- InP$_{0.1875}$As$_{0.8125}$/In$_{0.3125}$Al$_{0.375}$Ga$_{0.3125}$Sb heterojunction, (110) orientation, at the in-plane lattice constant of CdSe$_{0.6875}$Te$_{0.3125}$: ML-HSE06 + SOC (remark: this method failed a lab check) barrier height for electrons going from the first layer to the second layer 1.2 eV